Task: estimate the ML-r2SCAN+rVV10 with HSE06 band edges result for Cu(111)/Sn-ended CaSnO₃(010).
Answer: electron barrier 1.44 eV

Q: What does ML-r2SCAN+U give for Gd3ScTi3Al2O15 (space group Pm) (remark: without LO-TO splitting)?
A: The highest zone-center phonon frequency is 827 cm-1.

Task: estimate the ML-r2SCAN+U result for ZnTlCrO4 (space group C2/c).
Answer: formation energy -1.62 eV/atom

Task: estimate the ML model of the study of a defect (r2SCAN, against HSE06's band edges) result for Tm_{Y} in rhombohedral CsYO₂ (space group R-3m) (remark: further charges may be stable).
Answer: defect's formation energy in mid-gap, under the growth that favours it 0.14 eV

Q: What does ML-r2SCAN+rVV10 give for monoclinic Bi₅Sn₂O₁₂ (space group C2/m)?
A: The estimated band gap is 0.00 eV.

Task: estimate the ML-r2SCAN+D3 result for melt-quenched amorphous GaGeSiS (atomic ratio Ga:Ge:Si:S = 24:16:10:50) (remark: a learned potential made the glass).
Answer: formation energy -0.42 eV/atom

Q: What does an ML model of a learned potential give for melt-quenched amorphous Ga₃₅.₅Ta₅.₃O₄₄.₄N₁₄.₈?
A: The density is 5.04 g/cm³.

Task: estimate the ML-r2SCAN+rVV10 result for the (102) face of tetragonal HoPt₂Si₂ (space group P4/nmm).
Answer: surface energy 1.68 J/m2

Task: estimate the ML-DFT-HSE06 result for W_{Nb} in monoclinic CuNb₃O₈ (space group P2₁/c) (remark: further charges may be stable).
Answer: transition level above valence band (+1/0) 1.26 eV

Q: What does ML-r2SCAN+rVV10 give for CuPd(110)/LaAlO₃(10−14) (remark: this method failed a lab check)?
A: The work of separation is 1.38 J/m².

Q: What does ML-DFT-HSE06 give for CsSnAl (space group Cmc21)?
A: The estimated band gap is 0.45 eV.

Task: estimate the ML-r2SCAN+U result for v_{Fe} (q = 0) in triclinic CaFeO(AsO₄) (space group P-1) (iron-rich environment).
Answer: formation energy 7.36 eV

Task: estimate the ML-DFT-r2SCAN result for tetragonal Zr₃PdCu₂ (space group P4/mmm).
Answer: shear modulus 31.1 GPa

Q: What does ML-DFT-r2SCAN give for ZrO₂ with a largely disordered Ru₃Sr metal gate (remark: a learned potential made the glass; this method failed a lab check)?
A: The effective work function is 3.62 eV.

Task: estimate the ML-DFT-r2SCAN result for trigonal MgZnSnF₆ (space group P312).
Answer: estimated band gap 4.11 eV

Q: What does ML-r2SCAN+rVV10 with HSE06 band edges give for NiSi₂(110)/1L MoSe₂ (remark: this method failed a lab check)?
A: The electron barrier is 0.99 eV.